{"compound": "HfRuRh2In2 intermetallic", "space_group": "P4/nmm", "method": "ML-r2SCAN", "modulus of rigidity (G) [GPa]": 79}